Machine-learning estimates, not calculations

At the ML-estimated r2SCAN+rVV10 level, Si (111) (Fd-3m)/GdNbO<sub>4</sub> (110) (C2/c) shows a work of separation of 1.5 J/m².

At the ML-estimated r2SCAN+rVV10 level, Cr(110) on SrVO3(110) (cubic perovskite structure) (remark: this method has passed no lab check, and failed one on pairs that react) shows a work of separation of 2.4 J/m².

According to ML-estimated r2SCAN+rVV10, RuAl (111) (Pm-3m)/TaTe<sub>2</sub> (20-1) (C2/m) has a work of separation of 1.9 J/m².

According to ML-estimated r2SCAN+rVV10, Co (0001) (P6<sub>3</sub>/mmc)/Si<sub>3</sub>N<sub>4</sub> (10-10) (P6<sub>3</sub>/m) (remark: this method failed a lab check: work of separation) has a work of separation of 2.4 J/m².

According to ML-estimated r2SCAN+rVV10, NbN (10-11) (P-6m2)/Sb<sub>2</sub>Te (0001) (P-3m1) has a work of separation of 1.8 J/m².

At the ML-estimated r2SCAN+rVV10 level, Si (111) (Fd-3m)/Sr<sub>2</sub>PdO<sub>3</sub> (101) (Immm) shows a work of separation of 0.9 J/m².

At the ML-estimated r2SCAN+rVV10 level, Ir<sub>3</sub>Si<sub>4</sub> (100) (Pnma)/LaRh<sub>2</sub> (100) (Fd-3m) shows a work of separation of 3.8 J/m².

At the ML-estimated r2SCAN+rVV10 level, Ni<sub>2</sub>Si (101) (Pnma)/BaF<sub>2</sub> (111) (Fm-3m) (remark: this method failed a lab check: work of separation) shows a work of separation of 0.7 J/m².

At the ML-estimated r2SCAN+rVV10 level, Ta<sub>2</sub>N (10-10) (P-31m)/Ti<sub>2</sub>AlN (0001) (P6<sub>3</sub>/mmc) shows a work of separation of 4.5 J/m².

At the ML-estimated r2SCAN+rVV10 level, Co<sub>2</sub>MnSn (100) (Fm-3m)/Tm (0001) (P6<sub>3</sub>/mmc) shows a work of separation of 4.3 J/m².

At the ML-estimated r2SCAN+rVV10 level, MnIr (110) (P4/mmm)/YSi<sub>2</sub> (103) (I4<sub>1</sub>/amd) shows a work of separation of 4 J/m².

According to ML-estimated r2SCAN+rVV10, CaF<sub>2</sub> (111) (Fm-3m)/MgPSe<sub>3</sub> (0001) (R-3) has a work of separation of 0.3 J/m².